Estimates, from a fitted model

ML-estimated Debye temperature [K]:
V2Y (Fd-3m, No. 227) 224
SrNbGd 176
W0.8S0.2O3 324
B6CrCu2 793
AlPMo 514
ZnGaLu 311
Fe3LiP3O12 559
Mo2NO8 288
Ga7Te9.97Al0.03 192
LuSbAg4 185
CoZn 401
Ba0.85Sb9.6As2.4Ir4 251
PPtS 328
LaIn2Rh2 199
Eu11P9Pd4 245
Ce3Lu2Fe3Ge13 277
YbOs2 (Fd-3m, No. 227) 225
RhLiSe2 273
PtYbP 227
Al2Na3As3 267
FeYPO 418
ZrNb2Ni4 336
Hf4Zn2N (Fd-3m) 285
BaCu2As1.17Sb0.83 231
TmHO 395
Au0.03Ge0.97 311
PrNaSe2 237
Ti3Ge 375
Hf3Ba4N5 254
Os2Ag 330
Os2P 358
LiCaP 495